Neural-network predictions for real and hypothetical materials (not first-principles results):

Calculations on a (110) slab of tetragonal NiTa$_2$Si (space group P4$_2$/nbc) with ML-r2SCAN yield a work function Φ of 4.37 eV.
With ML-r2SCAN, we obtain for hexagonal SnIn$_2$Au$_2$ (space group P6$_3$/mmc) a plasma frequency ω$_p$ of 6.42 eV.
Calculations on the CaSnO$_3$/LaScO$_3$ heterojunction, coherently strained to (001)-oriented PbHf$_{0.5}$Ge$_{0.5}$O$_3$ with an ML model of a dielectric-dependent hybrid with spin–orbit coupling (remark: this method failed a lab check) yield a valence band discontinuity ΔE$_v$ (positive if higher in the first layer) of -0.83 eV.
Calculations on a (201) slab of orthorhombic Ti$_3$S$_4$ (space group Cmmm) with ML-BEEF-vdW, on RPBE's structures yield a H adsorption energy (BEEF-vdW) of 0.35 eV.
With ML-r2SCAN+rVV10, we obtain for Fm-3m Li2Te(111) on Ia-3 Lu2O3(110) (remark: this method failed a lab check) a separation work of 0.99 J m-2.
With ML-r2SCAN with HSE06's shift, we obtain for amorphous Si$_{0.8}$Al$_{0.2}$O$_{1.051}$N$_{0.566}$ (remark: a learned potential made the glass; this method failed a lab check) an estimated Tauc optical gap of 5.51 eV.
Calculations on N solute in Cu at 800 K with ML-r2SCAN yield a segregation free energy at grain boundaries (ΔF$_{seg}$) of -0.57 eV.
Calculations on BaSrGa5BiO11 (space group P-31m) (at 300 K) with ML-r2SCAN yield an isotopically pure lattice thermal conductivity of 1.62 W/m·K.